Rough figures, taken from calculations and perturbed at random

approximate HSE run on monoclinic ordered Hf0.5Zr0.5O2 [No. 7], aluminum–titanium complex (Al(Hf)–Ti(Hf)), an ordered alloy (remark: Al_Hf–Ti_Hf can rearrange into a lower defect) finished: (2−/3−) charge transition level above the VBM = 5.18 eV
approximate HSE run on orthorhombic hafnium dioxide [No. 29], nitrogen–tantalum complex (N(O)–Ta(Hf)) finished: (0/−) charge transition level above the VBM = 5.26 eV
approximate HSE run on hexagonal gallium(III) nitride, carbon–manganese complex (C(N)–Mn(Ga)) finished: (−/2−) charge transition level above the VBM = 2.91 eV